Estimated by a model fitted to DFT

1. monoclinic HfO2 (space group P21/c), interstitial Fe next to interstitial N: estimated HSE06 (remark: shallow levels aren't counted) double donor level (2+/1+) above Ev 2.09 eV